Mn4H2Se9I6O7 (R-3m)
functional: ML-r2SCAN+rVV10
m_e*: 1.67 m₀

Mn3CoIr4 (Pmmm)
functional: ML-r2SCAN meta-GGA
unscreened plasma frequency: 4.39 eV

RbAgSe4 (P212121), point defect As_{Se}, in the growth that favours it most
functional: ML-r2SCAN+rVV10 with HSE06 band edges
remark: further charges may be stable
formation energy with the Fermi level at midgap: 0.91 eV

glassy Pb0.43Ti0.3Ta0.27O1.705
functional: ML-r2SCAN with HSE06's shift
remark: a learned potential made the glass; this method failed a lab check
estimated Tauc gap: 3.77 eV